A fitted model's guesses (not simulated directly).

With ML-hybrid DFT (HSE06), we obtain for a (001) slab of Ba3 Hf2 Se7 (space group #139) (from the bulk band edges) an ionization potential of 4.58 eV.
With ML-hybrid DFT (HSE06), we obtain for a (210) slab of Ca3 La1 P3 (space group #198) (from the bulk band edges) an ionization potential of 3.66 eV.
Calculations on a (100) slab of Co1 Dy1 O3 (space group #62) (from the bulk band edges) with ML-hybrid DFT (HSE06) (remark: 4f levels left out) yield an ionization potential of 7.39 eV.
Calculations on a (101) slab of Al1 Ga1 Hg1 Te4 (space group #82) (from the bulk band edges) with ML-r²SCAN+rVV10 yield an ionization potential of 5.47 eV.
Calculations on a (11-1) slab of F2 Pd1 S6 (space group #12) (from the bulk band edges) with ML-r²SCAN+rVV10 yield an ionization potential of 5.89 eV.
Calculations on a (010) slab of Cr1 Ge1 O4 (space group #63) (from the bulk band edges) with ML-hybrid DFT (HSE06) yield an ionization potential of 8.85 eV.
Calculations on a (02-21) slab of rhombohedral ScF3 (space group #167) (from the bulk band edges) with ML-hybrid DFT (HSE06) yield an ionization potential of 12.06 eV.
Calculations on a (10-17) slab of Ca4 Hf3 Pt3 S20 Sn2 (space group #166) (from the bulk band edges) with ML-hybrid DFT (HSE06) yield an ionization potential of 6.44 eV.
With ML-DFT (r2SCAN), we obtain for the (010) surface of Li4ScRhI2O4 (space group P21/c) (from the bulk band edges) an ionization potential of 4.95 eV.
Calculations on a (102) slab of Ag2 Au2 Se4 Si1 (space group #5) (from the bulk band edges) with ML-r²SCAN+rVV10 yield an ionization potential of 5.64 eV.
With ML-hybrid DFT (HSE06), we obtain for the (0001) surface of NdH2Br (space group R-3m) (from the bulk band edges) (remark: 4f levels left out) an ionization potential of 5.97 eV.
With ML-DFT (r2SCAN), we obtain for a (121) slab of Al1 N4 Y3 (space group #13) (from the bulk band edges) an ionization potential of 3.36 eV.